Estimates from a network trained on simulations for possibly hypothetical materials:

lithium phosphide (0001)/tetragonal germanium dioxide (100) junction by ML-r2SCAN+rVV10 with HSE06 band edges => barrier height for holes going from the film to the substrate 3.8 eV
tin(IV) fluoride (001)/cubic strontium zirconate (110) junction by ML-r2SCAN+rVV10 with HSE06 band edges => barrier height for holes going from the film to the substrate -4.1 eV
bismuth metasilicate (110)/CdZnTe₂ (100) [zincblende (110)] junction by ML-r2SCAN+rVV10 with HSE06 band edges => barrier height for holes going from the film to the substrate -2.2 eV
calcium selenide (100)/neodymium oxychloride (001) junction by ML-r2SCAN+rVV10 with HSE06 band edges (remark: 4f levels left out) => barrier height for holes going from the film to the substrate 2.6 eV
zirconium diselenide (0001)/boron phosphide (111)A junction, fit 3 by ML-r2SCAN+rVV10 with HSE06 band edges => barrier height for holes going from the film to the substrate 0.3 eV
NdSF (001)/germanium (110) junction by ML-r2SCAN+rVV10 with HSE06 band edges (remark: 4f levels left out) => barrier height for holes going from the film to the substrate -2.5 eV
calcium oxide (100)/half-Heusler YNiAs (110) junction by ML-r2SCAN+rVV10 with HSE06 band edges => barrier height for holes going from the film to the substrate -3.4 eV
Fm-3m Na2O(111) on R-3m RbTmO2(10-14) by ML-r2SCAN+rVV10 with HSE06 band edges (remark: 4f levels left out) => barrier height for holes going from the film to the substrate 0.5 eV